A machine-learned model estimated all of the following values to approximate the stated functional; they are not calculations or measurements. Some random noise has been added.

Within the ML-estimated HSE06 approximation, the association energy (energy released on pairing, with all species neutral) for an extra S atom between lattice sites next to a vacant Si site in SiGe, ordered as zinc blende (the real alloy is random) takes the value about 3.0 eV.
Using ML-estimated HSE06, we find that the interstitial-to-cluster binding energy for a single Au interstitial held at a vacancy with one B on neighbouring lattice sites in Ge (Fd-3m) (remark: all defects neutral) is about 5.1 eV.
For interstitial Cr and one S atom in an interstitial position side by side in Ge, the ML-estimated HSE06 pair binding energy (energy of the isolated neutral defects minus that of the neutral pair) is 1.2 eV.
The table lists the ML-estimated HSE06 binding energy (drop in energy from two distant neutral defects to one neutral pair) for Br on a host lattice site adjacent to Hf at an interstitial site in Ge (Fd-3m) as about 2.6 eV.
In the ML-estimated HSE06 description of an extra Nb atom between lattice sites trapped at the Si vacancy in SiGe (remark: all defects neutral), the pairwise binding energy is about 2.6 eV.
